Machine-learning estimates, not calculations

Task: estimate the ML-predicted HSE06 result for an interstitial Cr atom complexed with an interstitial Na atom in diamond cubic silicon (Fd-3m).
Answer: pair binding energy (> 0 is attractive) for Cr<sub>i</sub><sup>+1</sup> + Na<sub>i</sub><sup>+1</sup> → (Cr<sub>i</sub>–Na<sub>i</sub>)<sup>+2</sup> -0.18 eV

Task: estimate the ML-estimated HSE06 result for F at the C position complexed with Ti at the C position in 4H-silicon carbide (P6<sub>3</sub>mc).
Answer: pair binding energy (> 0 is attractive) for F<sub>C</sub><sup>+1</sup> + Ti<sub>C</sub><sup>0</sup> → (F<sub>C</sub>–Ti<sub>C</sub>)<sup>+1</sup> 1.34 eV

Task: estimate the ML-estimated HSE06 result for a native Ga interstitial complexed with a native Ga interstitial in β-gallium oxide (C2/m).
Answer: pair binding energy (> 0 is attractive) for Fermi energy at the conduction band edge 0.69 eV

Task: estimate the estimated HSE06 result for Mn at the Hf position complexed with Sc at the Hf position in m-hafnium oxide (remark: shallow levels aren't counted).
Answer: (−1/−2) charge transition level above the VBM 2.09 eV

Q: What does ML-estimated HSE06 give for Sn at the Si position complexed with an interstitial vanadium atom in tetragonal HfSiO<sub>4</sub> (hafnium silicate) (I4<sub>1</sub>/amd)?
A: The pair binding energy (> 0 is attractive) for Sn<sub>Si</sub><sup>0</sup> + vanadium<sub>i</sub><sup>+1</sup> → (Sn<sub>Si</sub>–vanadium<sub>i</sub>)<sup>+1</sup> is 0.51 eV.

Q: What does ML-predicted HSE06 give for K at the Ga position complexed with Mn at the Ga position in zinc blende gallium arsenide (remark: shallow levels aren't counted)?
A: The (−2/−3) charge transition level above the VBM is 1.17 eV.

Task: estimate the estimated HSE06 result for As at the Si position complexed with B at the Si position in alpha-quartz silica (P3<sub>2</sub>21).
Answer: pair binding energy (> 0 is attractive) for As<sub>Si</sub><sup>+1</sup> + B<sub>Si</sub><sup>-1</sup> → (As<sub>Si</sub>–B<sub>Si</sub>)<sup>0</sup> 1.44 eV